HfRh3 (P6_3/mmc) by ML-DFT (r2SCAN) -> plasma frequency ωp 4.9 eV
MgCoMnF6 (P-31c), neutral F monovacancy, F-rich chemical potentials by ML-r2SCAN+U -> defect formation enthalpy ΔHf 6.3 eV
Fm-3m NaCl(100) on Fm-3m Ar(110) by ML-r2SCAN+rVV10 (remark: this method failed a lab check) -> work of separation per unit area 0.1 J/m2
CsAgZnS2 (Cmme) by ML-DFT (r2SCAN) -> effective mass (holes) 0.9 m_0
Li2W(SO4)2 (P21/c) by ML-r2SCAN+U -> conduction-band effective mass 9 m_0
Cs4PtS (P4/mmm), neutral S monovacancy, S-rich chemical potentials by ML-DFT (r2SCAN) -> defect formation enthalpy ΔHf 3.9 eV
CuAu(101) on top of olivine-structured Mg2SiO4(100) by ML-r2SCAN+rVV10 (remark: this method failed a lab check) -> interface separation energy 0.9 J/m2
β-Al1.25Ga0.75O3/β-In0.25Ga1.75O3 on β-AlGaO3(010) by an ML model of a dielectric-dependent hybrid + spin-orbit coupling (remark: this method failed a lab check) -> valence band step from β-In0.25Ga1.75O3 to β-Al1.25Ga0.75O3 -0.1 eV
In0.0625Al0.9375As0.6875P0.3125/ZnS1−xSex (x = 0.375) heterojunction (substrate: Ge(110)) by ML-HSE06 + spin-orbit coupling (remark: this method failed a lab check) -> valence band step from ZnS0.625Se0.375 to In0.0625Al0.9375As0.6875P0.3125 0.7 eV
Tl2Pu3Se6 (C2/m) by ML-r2SCAN+rVV10 -> formation energy per atom -1.5 eV per atom
HfTiSe4 (P2/m) by ML-r2SCAN+rVV10 -> plasma frequency ωp 0.8 eV
La2AlAgAs2O2 (P-4m2), at a temperature of 300 K by ML-DFT (r2SCAN) -> lattice contribution to thermal conductivity in the isotopically pure limit 4 W m-1 K-1
Ga4As3P (P-43m), Si on Ga's site by ML-hybrid DFT (HSE06) (remark: further charges may be stable) -> E(1+/0) - E_VBM 1.7 eV
CaCrF5 (Pca21) by ML-hybrid DFT (HSE06) -> electronic contribution to the dielectric constant 2.2
melt-quenched amorphous La0.86N0.1O0.04 (ρ = 2.595 g/cm³) by ML-r2SCAN+rVV10 (remark: a learned potential made the glass) -> Young's modulus of elasticity 50 GPa
Hg16H10AgClN4S6 (P-1) by ML-r2SCAN+rVV10 -> bulk modulus B0 27 GPa
AsIn2Te3 (Immm), (0 0 1) face by ML-DFT (r2SCAN) -> E_vac − EF 4.5 eV
amorphous As23Si16Ge19S42 by ML-r2SCAN+D3 (remark: a learned potential made the glass) -> energy of formation per atom -0.3 eV per atom
Ca9HfTiSnPb3O9 (P4_2nm) by ML-DFT (r2SCAN) -> formation energy per atom -2.5 eV per atom
La4Ni3Os (Pmm2), (110) surface by ML-RPBE -> O adsorption energy (RPBE) -2.0 eV
InxGa1−xP (x = 0.4375)/Hg0.625Zn0.25Mg0.125S heterojunction (substrate: GaAs(110)) by ML-HSE06 + spin-orbit coupling (remark: this method failed a lab check) -> conduction band step from In0.4375Ga0.5625P to Hg0.625Zn0.25Mg0.125S -1.0 eV
ScTaO4 (Pnc2), N on O's site by ML-r2SCAN with HSE06 band edges (remark: further charges may be stable) -> E(0/1-) - E_VBM 2.0 eV
LaNiCoGaZn (P4/nmm) by ML-DFT (r2SCAN) -> estimated Eg 0.0 eV
GaAs/InxAl1−xP (x = 0.25) heterojunction (substrate: In0.4375Ga0.5625P(001)) by ML-HSE06 + spin-orbit coupling (remark: this method failed a lab check) -> valence band step from In0.25Al0.75P to GaAs 0.9 eV
Ga7AlAs8 (F-43m), As self-interstitial by ML-hybrid DFT (HSE06) (remark: further charges may be stable) -> E(0/1-) - E_VBM 1.0 eV
Sr3Cu2Mo4O16 (P-4), (2 0 1) face, from the bulk band edges by ML-r2SCAN+rVV10 -> VBM depth below vacuum 5.2 eV
AgBi4F13 (I-4), neutral F monovacancy, F-rich chemical potentials by ML-DFT (r2SCAN) -> defect formation enthalpy ΔHf 4.6 eV
Li2CoSb (P-3m1) by ML-DFT (r2SCAN) -> modulus of rigidity (G) 31 GPa
MgCdZn2O4 (I-42m) by ML-DFT (r2SCAN) -> bulk modulus B0 130 GPa
Pb4Y2SnBi9 (C2/m), (0 1 1) face by ML-r2SCAN+rVV10 -> surface energy σ 0.5 J/m2
TiVAl4B12 (P6mm) by ML-DFT (r2SCAN) -> modulus of rigidity (G) 152 GPa
Ba2Hf2(O2)Cl10 (Amm2) by ML-r2SCAN+rVV10 -> formation energy per atom -2.5 eV per atom